tetragonal YRh2Zn2 in P4/mbm, No. 127 | ML-DFT (r2SCAN) | R(650 nm): 55.9 %
monoclinic YIrAl11 in C2/m, No. 12 | ML-DFT (r2SCAN) | R(650 nm): 73.9 %
monoclinic Ca2GaSi2 in C2/m, No. 12 | ML-DFT (r2SCAN) | R(650 nm): 38.2 %
monoclinic Co2Cu18BiAu in C2/m, No. 12 | ML-DFT (r2SCAN) | R(650 nm): 70.1 %
rhombohedral CaSc3Rh4 in R-3m, No. 166 | ML-DFT (r2SCAN) | R(650 nm): 60.7 %
rhombohedral La3Co2 in R-3c, No. 167 | ML-DFT (r2SCAN) | R(650 nm): 58.7 %
orthorhombic TiVZn2 in Pmmm, No. 47 | ML-DFT (r2SCAN) | R(650 nm): 54.5 %
tetragonal PdCu2Au in I4/mmm, No. 139 | ML-DFT (r2SCAN) | R(650 nm): 64.5 %
monoclinic CoGaSn3 in C2/m, No. 12 | ML-DFT (r2SCAN) | R(650 nm): 63.3 %
YSc3Al3Ir in P63/m | ML-DFT (r2SCAN) | R(650 nm): 55.8 %
cubic Sr3Pd6Sn2 in Im-3m, No. 229 | ML-DFT (r2SCAN) | R(650 nm): 54.2 %
hexagonal Nb4AlCu3 in P63/mmc, No. 194 | ML-DFT (r2SCAN) | R(650 nm): 59.8 %
trigonal PtMgPd2Al2 in P-3m1, No. 164 | ML-DFT (r2SCAN) | R(650 nm): 79.2 %
monoclinic V6BC3 in P21/m, No. 11 | ML-DFT (r2SCAN) | R(650 nm): 56.5 %
hexagonal NaMoAs2 in P-6m2, No. 187 | ML-r2SCAN+rVV10 | R(650 nm): 38.1 %
orthorhombic Th3Cd2C in Cmmm, No. 65 | ML-DFT (r2SCAN) | R(650 nm): 61.5 %
MnZn6Al in P4/mbm | ML-DFT (r2SCAN) | R(650 nm): 71.4 %
tetragonal La3MgPd12 in P4/mmm, No. 123 | ML-DFT (r2SCAN) | R(650 nm): 45.1 %
monoclinic MgIn2AgS12 in C2, No. 5 | ML-DFT (r2SCAN) | R(650 nm): 16.5 %
Sc12Co6Mn in Im-3 | ML-DFT (r2SCAN) | R(650 nm): 53.4 %
cubic Y4Rh7Bi6 in Im-3m, No. 229 | ML-DFT (r2SCAN) | R(650 nm): 52.6 %
orthorhombic Dy3IO in Cmcm, No. 63 | ML-DFT (r2SCAN) | R(650 nm): 49.2 %
monoclinic LaDyCo2Sn2C in Cm, No. 8 | ML-DFT (r2SCAN) | R(650 nm): 47.4 %
orthorhombic Y3CoCu2Si6Pd9 in Pmmn, No. 59 | ML-DFT (r2SCAN) | R(650 nm): 56.3 %
rhombohedral TiGeO2 in R3, No. 146 | ML-r2SCAN+U | R(650 nm): 54.2 %
trigonal Cu4Sn3Pt3Au2 in P-3c1, No. 165 | ML-DFT (r2SCAN) | R(650 nm): 64.4 %
rhombohedral Hf2GeC in R-3m, No. 166 | ML-DFT (r2SCAN) | R(650 nm): 51.9 %
hexagonal BaAgAl in P-6m2, No. 187 | ML-DFT (r2SCAN) | R(650 nm): 65.8 %
tetragonal LaYSc2Co in P4/mmm, No. 123 | ML-DFT (r2SCAN) | R(650 nm): 53.6 %
tetragonal Cu2Ni9Ga in P4/mmm, No. 123 | ML-DFT (r2SCAN) | R(650 nm): 68.2 %
PrAu2Ga2 in P4/nmm | ML-DFT (r2SCAN) | R(650 nm): 58.5 %
LaCu6Ga4 in P-6m2 | ML-DFT (r2SCAN) | R(650 nm): 65.3 %